Estimates from a network trained on simulations for known or invented materials.

* Sb5H4BrCl2LiN (C2/c): ML-r2SCAN+rVV10 shear modulus 7.1 GPa
* Pd2CrMnCu (R3m): ML-DFT-r2SCAN shear modulus 54 GPa